| Formula | Space group | Functional | Static dielectric constant κ |
|---|---|---|---|
| MgZn$_3$Si$_4$P$_8$ | Cc, monoclinic | ML-HSEsol | 10.4 |